Rough figures, taken from calculations and perturbed at random.

The approximate DFT (r2SCAN) value of the unrelaxed W_sep for crystalline V3AlN4 on amorphous Al2O3 (remark: a learned potential made the glass) is 2.07 J/m².
The predicted metastable (−1/−2) defect level above the top of the valence band for the vacancy–H complex (V(Zr)–H(i)) in zircon-type O4SiZr, using approximate hybrid DFT (HSE06), is 2.27 eV.
Next is largely disordered ZnZr on amorphous Al2O3 with 4.5 O/nm² between them (remark: a learned potential made the glass), where approximate DFT (r2SCAN) puts the unrelaxed W_sep at 4.30 J/m².
This section concerns sample 2 of the junction between Si0.5Ge0.5 and amorphous Ti0.33(Si,Ge)0.67 with Sn in place of Ge (atomic layer 1, site 3, first coordination shell: 1 Ti, 2 Ge, 1 Si), whose electron barrier height shift in approximate HSE06 (VASP, unrelaxed) is about 0.05 eV.
When Ge on Si's site next to interstitial Co in diamond cubic Si (Fd-3m) is treated with approximate hybrid DFT (HSE06), the association energy (neutral pair from neutral constituents, isolated defects minus complex) is 0.1 eV.
Within the approximate r²SCAN (VASP, relaxed) approximation, the impurity segregation energy from the bulk for C in a void of the film (site 2, with no as neighbours) at a contact of amorphous Ti0.33Si0.67 on Si, sample 4 takes the value about -0.07 eV.
Approximate dielectric-dependent hybrid+SOC | the Ca0.5Pb0.5SnO3/Ba0.5Sr0.5TiO3 interface grown on SrTiO3(001) | VBO (Ca0.5Pb0.5SnO3 − Ba0.5Sr0.5TiO3) | about 0.50 eV
The value we adopt for the approximate DFT (r2SCAN) migration barrier along [0 1 0] of N migration by the vacancy mechanism in Al2O3 (C2/m, θ-phase, on O's site, paired with a vacancy of O, charge +1) is 3.2 eV.
Approximate hybrid DFT (HSE06) puts the association energy (V(Si)^-2 + H(i)^-1 → (V(Si)-H(i))^-3, isolated defects minus complex) for the vacancy–H complex (V(Si)–H(i)) in 4H-CSi (remark: v_Si–H_i can rearrange into a lower defect; v_Si can rearrange into a lower defect) at about 3.4 eV.
Modelling a SiSe2(110)/orthorhombic CsPbBr3(010) stack with approximate r²SCAN+rVV10 with HSE06 band edges, one finds that the CBO (SiSe2 − CsPbBr3) is about 0.1 eV.
In the case of a BeO(10-10)/cubic GeTe(100) stack, the CBO (BeO − GeTe) from approximate r²SCAN+rVV10 with HSE06 band edges is 5.35 eV.
Method: approximate hybrid DFT (HSE06); property: energy to transfer the dopant from the GaN interior to the interface; structure: the Al0.25Ga0.75N/GaN(0001) heterojunction with an interfacial C_N defect (2.85×10¹⁴ per cm²); value: -0.1 eV.
With approximate DFT (r2SCAN), the impurity energy at the interface relative to the Si interior for Bi replacing Ge or Si at the interface between Si0.75Ge0.25 and the Si(001) substrate (1.69×10¹⁴ per cm²) (remark: the alloy is an ordered stand-in) is about 0.02 eV.
Next is N substituting for Ge or Si at the interface of Ge grown on Si0.25Ge0.75(001) (1.59×10¹⁴ per cm²) (remark: another sort of site lies lower; the alloy is an ordered stand-in), where approximate DFT (r2SCAN) puts the impurity energy at the interface relative to the Ge interior at about -0.20 eV.
Evaluating the highest solute-jump saddle-point energy E_sp for vacancy-mediated N diffusion on the O sublattice in hexagonal La2O3 (P-3m1, No. 164, 1- charge state) (remark: At the highest saddle the closed shell isn't the lowest electronic state) with approximate DFT (r2SCAN) gives about 1.67 eV.
The value we adopt for the approximate r²SCAN with HSE06 band edges n-type Schottky barrier height of the Os/AlGaN2(000-1) interface (remark: this method failed its lab check) is about 2.18 eV.
